ML-r2SCAN+rVV10 gives KLa$_2$Te$_3$ (space group P$\bar{3}$m1) an elastic stiffness constant C$_{44}$ of 22.4 GPa.
ML-r2SCAN gives Au$_2$P$_2$O$_7$ (space group C2/c) (calculated at 300 K) a Λ$_{median}$ of heat-carrying phonons of 28.8 nm.
ML-r2SCAN+U and HSE06 predicts that SrNiBr4 (space group Cmc21) has a maximum longitudinal piezoelectric stress coefficient of 0.23 C/m².
ML-r2SCAN+U gives RbV(HAsO$_4$)$_2$ (space group P2$_1$2$_1$2) an electron mass parallel to the c-axis of 10.2 m₀.
ML-r2SCAN gives IrPbS (space group Pca21) a hole polaron binding energy of 8.2 meV.
ML-r2SCAN+rVV10 predicts that K$_6$Li$_3$AlSb$_4$ (space group P6$_3$/mmc) has a vibrational free energy at 100 K of 20.4 meV/atom.
ML-r2SCAN gives Y2Fe5B4 (space group Fmmm) a lowest bare plasma energy over all polarisations of 2.11 eV.
ML-r2SCAN gives Ca$_2$Au$_3$Ga (space group Cm) a lowest bare plasma energy over all polarisations of 3.49 eV.